{"compound": "ordered YMg₀.₅Zn₂.₅", "space_group": "Cmcm, #63", "method": "ML-r²SCAN", "permittivity at 633 nm (ε2)": 13.4}
{"compound": "WTiB₄", "space_group": "P6/mmm, #191", "method": "ML-r²SCAN", "permittivity at 633 nm (ε2)": 16.1}
{"compound": "Cr₆BC₃", "space_group": "Amm2, #38", "method": "ML-r²SCAN", "permittivity at 633 nm (ε2)": 28.8}
{"compound": "Zr3NbN4", "space_group": "Pm-3m", "method": "ML-r²SCAN", "permittivity at 633 nm (ε2)": 3.2}
{"compound": "Ga₃Cr", "space_group": "I4/mmm, #139", "method": "ML-r²SCAN", "permittivity at 633 nm (ε2)": 34.5}
{"compound": "La₄Ir₃", "space_group": "C2/m, #12", "method": "ML-r²SCAN", "permittivity at 633 nm (ε2)": 15.5}
{"compound": "SrZn₂Pd", "space_group": "Cmcm, #63", "method": "ML-r²SCAN", "permittivity at 633 nm (ε2)": 11.8}
{"compound": "V₄CrCo", "space_group": "P4/mmm, #123", "method": "ML-r²SCAN", "permittivity at 633 nm (ε2)": 30.5}